Neural-network predictions for possibly hypothetical materials (not first-principles results):

ML-r2SCAN meta-GGA run on SrPd3In2 [P6/mmm, #191] finished: compression modulus = 93 GPa
ML-HSE06 with spin–orbit coupling run on In0.5Ga0.5P0.9375Sb0.0625/GaAs on GaAs(110) (remark: this method failed a lab check) finished: VBO (In0.5Ga0.5P0.9375Sb0.0625 relative to GaAs) = -0.22 eV
ML-DD-r2SCANH with spin-orbit coupling run on Ag4(SO4)Se [P2_13, #198] finished: estimated bandgap energy = 2.06 eV
ML-r2SCAN meta-GGA run on Ni [Im-3m, #229], dilute Sr dopant finished: heat of solution with respect to the pure elemental solute = 3.80 eV
an ML model of a dielectric-dependent hybrid with spin–orbit coupling run on LaxY1−xGaO3 (x = 0.5)/PbSnO3 heterojunction, (001) orientation, at the in-plane lattice constant of PrScO3 (remark: this method failed a lab check) finished: VBO (La0.5Y0.5GaO3 relative to PbSnO3) = -0.63 eV
ML-r2SCAN with HSE06 band edges run on AgZrVO5 [C2/c, #15], Vac_O center, at the allowed chemical potentials that minimize its formation energy (remark: further charges may be stable) finished: defect formation energy with EF halfway between the VBM and CBM = 2.33 eV
ML-r2SCAN with HSE06 band edges run on AuSn on AlGaN2(10-10) (remark: this method failed a lab check) finished: electron injection barrier = 1.88 eV
ML-r2SCAN+rVV10 run on glassy SrO–Sc2O3–Al2O3 (83 mol% SrO, 12.9 mol% Sc2O3, 4.1 mol% Al2O3) (remark: a learned potential made the glass) finished: mass density (ρ) = 4.25 g/cm³
ML-r2SCAN+D3 run on amorphous Sb18Si30Se52 (remark: a learned potential made the glass) finished: formation energy per atom = -0.22 eV per atom
ML-HSE06 with spin–orbit coupling run on Zn0.125Cd0.875S0.5Te0.5/Al0.6875Ga0.3125As0.5Sb0.5 heterojunction, (001) orientation, at the in-plane lattice constant of GaSb (remark: this method failed a lab check) finished: CBO (Al0.6875Ga0.3125As0.5Sb0.5 relative to Zn0.125Cd0.875S0.5Te0.5) = 0.62 eV
ML-r2SCAN meta-GGA run on film of Mo2B on 6H-SiC(0001) finished: interface energy = 2.51 J m-2
ML-r2SCAN meta-GGA run on BiCu/amorphous SiO2 (remark: a learned potential made the glass; this method failed a lab check) finished: effective work function (EWF) = 4.12 eV
ML-r2SCAN meta-GGA run on amorphous Sr54Al28Ir10Pt8 (remark: a learned potential made the glass) finished: mass density (ρ) = 4.34 g/cm³
ML-HSE06 with spin–orbit coupling run on In0.8125Ga0.1875As/InAs0.25P0.75 on InAs(001) (remark: this method failed a lab check) finished: VBO (In0.8125Ga0.1875As relative to InAs0.25P0.75) = 0.22 eV
ML-r2SCAN+rVV10 run on TiN(001)/YF3(010) (β-YF3 type) interface (remark: this method failed a lab check) finished: W_sep = 0.51 J m-2
ML-r2SCAN meta-GGA run on Ti [P6_3/mmc, #194], dilute Si dopant finished: heat of solution with respect to the pure elemental solute = -1.37 eV
ML-r2SCAN+rVV10 run on ML ZrS2 supported on Cr(110) finished: rigid work of separation = 2.90 J m-2
ML-r2SCAN+U run on NaPtGe2O6 [C2/c, #15], for T = 300 K finished: lattice thermal conductivity κ_pure of isotopically pure material = 4.5 W m-1 K-1
ML-r2SCAN+rVV10 run on cubic ZrN(100) on a tetragonal Ba3SiO5(001) substrate (remark: this method failed a lab check) finished: W_sep = 0.91 J m-2
ML-HSE06 hybrid DFT run on Ba5Ta2W2O13 [Cmcm, #63] finished: estimated bandgap energy = 0.80 eV
ML-r2SCAN on a learned potential's paths run on Pt3AgZn2 [P4/mmm, #123], vacancy-mediated Pt self-diffusion, path: the easiest finished: activation energy for migration = 1.65 eV
ML-r2SCAN with HSE06 band edges run on PtSiSb [Pbca, #61], N_Sb center, at the allowed chemical potentials that minimize its formation energy (remark: further charges may be stable) finished: defect formation energy with EF halfway between the VBM and CBM = 5.10 eV
ML-r2SCAN+rVV10 with HSE06 band edges run on CuAu(101)/MgO(001) (rock salt type) interface finished: electron injection barrier = 4.05 eV
ML-G0W0 with spin-orbit coupling run on ThSc3As4 [Cmmm, #65] finished: estimated bandgap energy = 0.42 eV